Values estimated by a neural network for possibly hypothetical materials (not first-principles results):

ML-hybrid DFT (HSE06) gives Sr7CaCu3Lu5S24 [Cm] a predicted band gap Eg of 1.42 eV. ML-hybrid DFT (HSE06) predicts that CaTi₄Sn₃O₁₂ [P4mm] has a predicted band gap Eg of 2.22 eV. ML-hybrid DFT (HSE06) predicts that Sr₂C₂S [R3̄m] has a predicted band gap Eg of 3.24 eV. ML-hybrid DFT (HSE06) gives LuTiN2 [P4/nmm] a predicted band gap Eg of 0.00 eV. an ML model of an optimally tuned hybrid with spin-orbit coupling gives Li₂CaMgP₂ [I4₁/amd] a predicted band gap Eg of 2.17 eV. ML-G0W0 with spin-orbit coupling predicts that Al₃In₇Ga₂As₁₂ [R3m] has a predicted band gap Eg of 0.76 eV. ML-hybrid DFT (HSE06) predicts that Zr₃Zn₁₆In₃Co₂Ir₁₂ [I4/m] has a predicted band gap Eg of 0.00 eV. ML-hybrid DFT (HSE06) gives Zn₂P₂O₇ [P1̄] a predicted band gap Eg of 5.91 eV.